ML-r2SCAN gives a neutral Ti vacancy in CuTi4S8 in R-3m (Ti-rich) an E_form of 4.87 eV.
ML-r2SCAN gives a V_Sr× center in strontium hafnium oxide Sr₂HfO₄ in I4/mmm (strontium-rich environment) an E_form of 8.53 eV.
ML-r2SCAN predicts that a V_Ga× center in erbium gallium sulfide Er₃GaS₆ in Cmc2₁ (gallium-rich environment) has an E_form of 4.89 eV.
ML-r2SCAN gives a neutral Cu vacancy in BaYCuSe3 in Cmcm (Cu-rich) an E_form of 0.70 eV.
ML-r2SCAN predicts that a neutral Cu vacancy in ErCu4S4 in I4/m (Cu-rich) has an E_form of 0.60 eV.
ML-r2SCAN predicts that a V_N× center in Rb₂Th₄GeN₈ in P2₁ (nitrogen-rich environment) has an E_form of 0.87 eV.
ML-r²SCAN+rVV10 gives a V_S× center in SiTeS₄ in P2₁/c (sulfur-rich environment) an E_form of 0.93 eV.
ML-r²SCAN+U predicts that a V_O× center in strontium yttrium molybdenum oxide Sr₂YMoO₆ in P1̄ (oxygen-rich environment) has an E_form of 5.16 eV.
ML-r²SCAN+rVV10 gives a V_La× center in La₈GaAs₄S₃ in Pmma (lanthanum-rich environment) an E_form of 3.51 eV.
ML-r²SCAN+rVV10 gives a V_Sb× center in AsSb₂ in P2₁ (antimony-rich environment) an E_form of 1.04 eV.
ML-r2SCAN gives a V_O× center in nickel gallium oxide NiGaO₃ in P2₁/c (oxygen-rich environment) an E_form of 2.23 eV.
ML-r2SCAN gives a neutral Hf vacancy in HfAl3Si in Pbcm (Hf-rich) an E_form of 2.62 eV.